Estimates for ideal, clean interfaces

## D022 NbGa3 (001)/rock-salt HoS (100) stack
ML-r2SCAN+rVV10 results
work of interfacial separation: 2.2 J m⁻²

## P2/c ZnWO4(110) on I4/mmm Bi2O2Se(112)
ML-r2SCAN+rVV10 results
work of interfacial separation: 1.3 J m⁻²

## orthorhombic FeB (001)/cubic LaRh2 (110) stack
ML-r2SCAN+rVV10 results
work of interfacial separation: 3.2 J m⁻²

## P63/mmc InGaO3(11-20) on Fm-3m SrS(100)
ML-r2SCAN+rVV10 results
work of interfacial separation: 1.7 J m⁻²

## B2 HoRh (110)/monoclinic TaSe3 (001) stack
ML-r2SCAN+rVV10 results
work of interfacial separation: 2.1 J m⁻²

## PdSi (111) (MnP structure)–Bi (0001) interface
ML-r2SCAN+rVV10 results
remark: this method has passed no lab check, and failed one on pairs that react
work of separation (WoS): 1 J m⁻²

## Fd-3m MgAl2O4(111) on Pbam Ca2SnO4(010)
ML-r2SCAN+rVV10 results
work of interfacial separation: 2.9 J m⁻²

## P4/mmm NbRu(101) on P4/mmm MnGa(001)
ML-r2SCAN+rVV10 results
work of interfacial separation: 4.2 J m⁻²

## CrB-type NiB (010)/Heusler Co2MnSn (110) stack
ML-r2SCAN+rVV10 results
work of interfacial separation: 3.2 J m⁻²

## cubic PdCu3 (110)/hexagonal AuSn (10-11) stack
ML-r2SCAN+rVV10 results
work of interfacial separation: 2.6 J m⁻²

## cubic ScPtSb (110)/zircon-type HfSiO4 (101) stack
ML-r2SCAN+rVV10 results
work of interfacial separation: 1.4 J m⁻²

## cubic Ir (111)/cubic Pd3Sn (111) stack
ML-r2SCAN+rVV10 results
work of interfacial separation: 3.7 J m⁻²

## ferroelectric orthorhombic HfO2 (110)/orthorhombic InI (010) stack
ML-r2SCAN+rVV10 results
work of interfacial separation: 0.8 J m⁻²

## tetragonal BaTe2 (100)/orthorhombic Sn2S3 (001) stack
ML-r2SCAN+rVV10 results
work of interfacial separation: 0.4 J m⁻²

## body-centered tetragonal In (001)/hexagonal La (0001) stack
ML-r2SCAN+rVV10 results
work of interfacial separation: 2 J m⁻²

## tetragonal MoSi2 (101)/AlB2-type ThNi2 (0001) stack
ML-r2SCAN+rVV10 results
work of interfacial separation: 4.6 J m⁻²